Estimates, from a fitted model

# ML-estimated elastic modulus E [gigapascals]; ML-estimated formation enthalpy [eV/atom]; ML-estimated atomic volume [Å^3]; ML-estimated thermal conductivity κ [W m⁻¹ K⁻¹]; ML-estimated Debye temperature θ_D [K]
Dy5Cd5N12Co4Si6 200 -1.01 13.4 5.2 422
As7Cu9Fe2Mn3 90 -0.14 14.6 5.4 260
Ba0.92Ni4Sb3.07Sn8.93 110 -0.33 23 18.2 258
V2Ge0.66P0.34C 290 -0.60 11.5 21.2 589
CaGe0.95Sr0.05F6 34 -3.36 14.7 3.16 290
HoMo2Ni10 220 -0.18 12.5 19.1 397
LaRu4Sn12 120 -0.29 22 2.83 258
HLiN2Sr2 78 -0.76 15.1 2.31 351
Ni5PdRh6 250 0.00 12.8 82 415
SiNi0.92Pd0.08Ru [#62] 240 -0.51 12.3 6.7 401
IrNi3 260 0.01 11.8 63 395
C3Mo2Zr2 310 -0.67 12.8 19.7 537
CuGeInO4 120 -1.63 12.5 4.08 377
Nb3.13Co9.87 260 -0.15 12.2 37.0 448
MgTi6SiC4 300 -0.84 12.5 24.9 737
Sr0.1Ba1.78Ta15O32 180 -2.96 12.6 2.59 398
B4HfPTi4 390 -1.05 11.6 34.1 698
As2Fe2S5 58 -0.38 19.3 2.56 276
DyMn2Si1.5Ge0.5 180 -0.59 16.3 8.3 420
Ni4Sb7.56Sn4.44 110 -0.23 23 24.7 246
As2Bi4O11 [#2] 90 -1.40 14.4 1.70 278
C3O2Ta2Ti3 350 -1.58 10.8 19.0 547
Pr3Nb0.15Ta0.85O7 180 -3.59 14.6 1.02 406
Ca2Co9Ge7Mn3 180 -0.33 14.1 10.6 386
La4OP2Te2 77 -2.20 28 1.54 224
Al20.3Ce0.15V1.85 120 -0.14 16.7 17.7 434
O7ScSi2Yb 200 -3.51 12.0 4.91 558
O13P3Sn5 44 -2.04 15.9 2.37 270
HfNTaTiZrC5 470 -0.94 10.8 16.9 635
Yb1.33Sc0.67Ti2O7 [#12] 240 -3.59 11.5 2.40 546
Au0.77Ni0.23 [#225] 100 0.04 15.5 93 191
Nb3O3Si2Ti2 280 -1.85 12.9 8.0 501